Machine-learning estimates, not calculations

compound, method, remark, work of separation [J/m²]
Pt3Ge(101) (I4/mcm) on a ZrRh3(110) (Pm-3m) substrate, estimated r2SCAN+rVV10, -, 4.17
Pd(110) (Fm-3m) on a V3Si(110) (Pm-3n) substrate, estimated r2SCAN+rVV10, -, 5.92
Zr(0001)/TiSi(210) stack, estimated r2SCAN+rVV10, "this method has passed no lab check, and failed one on pairs that react", 3.42
Pm-3m PrB6(111) on Immm Ti3B4(001), estimated r2SCAN+rVV10, -, 2.59
Fe(100) (Im-3m) on a PbS(110) (Fm-3m) substrate, estimated r2SCAN+rVV10, this method failed a lab check: work of separation, 1.88
TaON(11-1) (P21/c) on a MnTe(10-10) (P63/mmc) substrate, estimated r2SCAN+rVV10, -, 0.45
LiO(11-20) (P63/mmc) on a K3AuO(110) (Pm-3m) substrate, estimated r2SCAN+rVV10, -, 1.18
R-3m PtCoO2(0001) on C2/m Ga2O3(100), estimated r2SCAN+rVV10, this method failed a lab check: work of separation, 2.61
R-3m HgIn(11-20) on P42/mnm RuO2(110), estimated r2SCAN+rVV10, -, 1.6
Fe(110) (Im-3m) on a TlSbTe2(0001) (R-3m) substrate, estimated r2SCAN+rVV10, this method failed a lab check: work of separation, 0.72
Cu2CdGeSe4(001) (I-42m) on a Ba2CaWO6(001) (I4/m) substrate, estimated r2SCAN+rVV10, -, 0.93
Zr(0001)/Mo-terminated SrMoO3(001) stack, estimated r2SCAN+rVV10, "this method has passed no lab check, and failed one on pairs that react", 3.74